Estimates for ideal, clean interfaces

| Compound | Theory | Work of separation [J/m²] |
|---|---|---|
| Nb2Se3(10-1)/ScGe2(021) interface | estimated r2SCAN+rVV10 | 0.6 |
| IrSi(101)/YbPd(111) interface | estimated r2SCAN+rVV10 | 3.2 |